Surrogate-model predictions

quartz-type GeO2, complex of a single P atom replacing O and the Zr-on-Ge substitution at nearest-neighbour separation by ML-HSE06 (remark: shallow levels aren't counted) -> location of ε(+3/+2) above the valence band edge 1.58 eV
bixbyite In2O3, As substituting for In immediately neighbouring one Ca atom in place of a host In atom by ML-HSE06 -> binding energy with the Fermi level at the conduction band's bottom 0.48 eV
β-Ga2O3, nearest-neighbor pair of Cd substituting for Ga and a C atom occupying an O site by ML-estimated HSE06 -> defect-pair binding energy for C_O(+4) + Cd_Ga(-1) → C_O–Cd_Ga(+3) 2.03 eV
zirconium(IV) oxide (ZrO₂) (space group P2₁/c, No. 14), vanadium diffusing interstitially, monoclinic, q = +3 by surrogate r²SCAN -> migration barrier 2.35 eV
wurtzite AlN, substitutional As on the N sublattice next to Zr in place of one Al atom by ML-estimated HSE06 (remark: shallow levels aren't counted) -> transition level above valence band (+2/+1) 0.74 eV
alpha-Al2O3, single Zr atom replacing Al adjacent to substitutional B on the Al site by ML-HSE06 (remark: shallow levels aren't counted) -> position of the +1/0 level above the VBM 5.96 eV
WS2 (space group P63/mmc), interstitial Zr, q = +1, bulk 2H by ML-r2SCAN -> migration barrier 1.63 eV
anatase TiO2, Co atom at an interstitial site beside P on the O site by surrogate HSE06 -> binding energy (positive if they attract) (P_O(+5) + Co_i(+3) → P_O–Co_i(+8)) -0.96 eV
orthorhombic NiSi, H substituting Ni and migrating via a Ni vacancy by ML-predicted r2SCAN -> migration barrier 1.49 eV
4H-SiC, one O atom in place of a host Si atom immediately neighbouring a single Te atom replacing Si by surrogate HSE06 -> pair binding energy (O_Si(-2) + Te_Si(0) → O_Si–Te_Si(-2)) 1.8 eV
zinc-blende SiGe (space group F-43m), vacancy of Ge next to interstitial vanadium (V, which isn't a vacancy), an ordered alloy by ML-HSE06 hybrid DFT (remark: shallow levels aren't counted) -> (1−/0) level relative to the valence band maximum 0.35 eV
alpha-quartz SiO2, defect pair of Ge substituting for Si and interstitial vanadium by estimated HSE06 hybrid DFT -> complex binding energy for Ge_Si (q = 0) + vanadium_i (q = -1) ⇌ (Ge_Si-vanadium_i) (q = -1) (> 0 is attractive) 1.79 eV